Estimated by a model fitted to DFT

ML-estimated HSE06 run on 4H-SiC in P63mc, F substituting for C with Au substituting for C as its nearest neighbour finished: equilibrium binding energy at the valence band's top = 0.01 eV
ML-HSE06 run on monoclinic HfO2, complex of F substituting for O and Mn substituting for Hf finished: fixed-charge binding energy for F_O(+1) + Mn_Hf(-3) → F_O–Mn_Hf(-2) = 1.27 eV
ML-predicted HSE06 run on θ-Al2O3, Nb on the Al sublattice immediately neighbouring Si substituting for Al finished: fixed-charge binding energy for Nb_Al(-1) + Si_Al(+1) → Nb_Al–Si_Al(0) = 0.82 eV
ML-estimated HSE06 run on alpha-quartz SiO2 in P3221, Ge in place of one Si atom next to a P_Si substitution finished: binding energy of the complex formed via Ge_Si(0) + P_Si(-1) → Ge_Si–P_Si(-1) = 1.11 eV
ML-estimated HSE06 run on Hf0.5Zr0.5O2 in hafnia's polar orthorhombic form, with Hf and Zr in alternate (001) planes, Si at a site normally held by Zr as a nearest neighbour of Ge at a site normally held by Hf finished: equilibrium binding energy at the host's own trapped hole's level = 0.37 eV